Task: estimate the ML-r2SCAN result for the (10-13) facet of hexagonal Po4SrTl6 (space group P63mc, no. 186).
Answer: VBM depth below vacuum 4.2 eV

Q: What does ML-r2SCAN+rVV10 give for the (111) facet of orthorhombic Ba2O7P2?
A: The VBM depth below vacuum is 4.9 eV.

Q: What does ML-r2SCAN give for the (210) facet of orthorhombic O4Rb3V (space group Pnma, no. 62)?
A: The VBM depth below vacuum is 4.5 eV.

Q: What does ML-r2SCAN give for the (210) facet of orthorhombic BeH11K5Sn2 (space group Pnma, no. 62)?
A: The VBM depth below vacuum is 4.0 eV.

Q: What does ML-r2SCAN+U give for the (40-1) facet of monoclinic CaLa2O4 (space group C2/m, no. 12)?
A: The VBM depth below vacuum is 5.0 eV.

Q: What does ML-r2SCAN give for the (102) surface of RbZr2Ti3NbO13 (space group P21/m)?
A: The VBM depth below vacuum is 6.6 eV.

Task: estimate the ML-r2SCAN+rVV10 result for the (101) facet of orthorhombic CGaGeN (space group Pmc21, no. 26).
Answer: VBM depth below vacuum 5.4 eV

Task: estimate the ML-r2SCAN result for the (001) surface of ZnBeGe2N4 (space group I-4).
Answer: VBM depth below vacuum 5.4 eV

Task: estimate the ML-r2SCAN result for the (100) facet of monoclinic Nb2Ni2O12PTa (space group C2/m, no. 12).
Answer: VBM depth below vacuum 6.9 eV

Task: estimate the ML-r2SCAN result for the (101) facet of tetragonal GdKNaNbO5 (space group P4/nmm, no. 129).
Answer: VBM depth below vacuum 4.2 eV

Task: estimate the ML-r2SCAN result for the (010) facet of orthorhombic Cs2N12Zn (space group Pca21, no. 29).
Answer: VBM depth below vacuum 5.4 eV

Q: What does ML-r2SCAN+rVV10 give for the (11-1) facet of monoclinic ordered Mg0.75Zn0.25O (space group Cm, no. 8)?
A: The VBM depth below vacuum is 5.7 eV.

Task: estimate the ML-r2SCAN result for the (31-1) facet of monoclinic ordered Ga0.2Al0.8N (space group Cc, no. 9).
Answer: VBM depth below vacuum 5.8 eV

Q: What does ML-r2SCAN+U give for the (100) facet of tetragonal BaF2SSr (space group I4mm, no. 107)?
A: The VBM depth below vacuum is 4.4 eV.

Task: estimate the ML-PBEsol result for the (100) facet of triclinic Ba2CaNpO6 (space group P-1, no. 2).
Answer: VBM depth below vacuum 4.4 eV

Q: What does ML-r2SCAN+rVV10 give for the (110) facet of orthorhombic CdMg2SeTe2 (space group Cmc21, no. 36)?
A: The VBM depth below vacuum is 6.2 eV.

Q: What does ML-r2SCAN+rVV10 give for the (001) facet of orthorhombic Cl3RbSn (space group Pnma, no. 62)?
A: The VBM depth below vacuum is 6.0 eV.

Task: estimate the ML-r2SCAN result for the (100) facet of monoclinic Al2GeI8 (space group C2/m, no. 12).
Answer: VBM depth below vacuum 6.5 eV

Q: What does ML-r2SCAN+rVV10 give for the (010) facet of orthorhombic MgN4Sc2Si (space group Pmn21, no. 31)?
A: The VBM depth below vacuum is 4.0 eV.

Q: What does ML-PBEsol give for the (001) surface of LiTlS (space group P4/nmm)?
A: The VBM depth below vacuum is 4.2 eV.

Task: estimate the ML-r2SCAN+rVV10 result for the (20-1) facet of monoclinic Ca2Cd2SeTe3 (space group Cm, no. 8).
Answer: VBM depth below vacuum 5.5 eV

Task: estimate the ML-r2SCAN result for the (10-10) facet of hexagonal CFe4O8 (space group P63mc, no. 186).
Answer: VBM depth below vacuum 6.4 eV

Task: estimate the ML-r2SCAN+rVV10 result for the (010) surface of BaP38N38 (space group P-1).
Answer: VBM depth below vacuum 5.3 eV

Task: estimate the ML-r2SCAN result for the (10-1) facet of monoclinic MgO3Si (space group C2/c, no. 15).
Answer: VBM depth below vacuum 7.4 eV